Predictions of a model fitted to DFT for real and hypothetical materials (not first-principles results)

When Sr4Ni3H12 (space group Im-3m) is calculated with ML-r²SCAN, the formation energy from the elements is -0.49 eV per atom.
We ran ML-G0W0 with spin-orbit coupling on MgZnHgTe$_{3}$ (space group Cc) and found that its predicted energy band gap is 1.80 eV.
When an AlAsSb (Sb fraction 0.9375)/InAsP (P fraction 0.5625) heterostructure on a (001) InAs substrate is calculated with ML-HSE06 + SOC (remark: this method failed a lab check), the E$_{c}$(InAs$_{0.4375}$P$_{0.5625}$) - E$_{c}$(AlAs$_{0.0625}$Sb$_{0.9375}$) is -1.12 eV.
When CdInFeO$_{4}$ (space group P4$_{1}$22) is calculated with ML-r²SCAN+U, the bulk modulus B$_{0}$ is 160 GPa.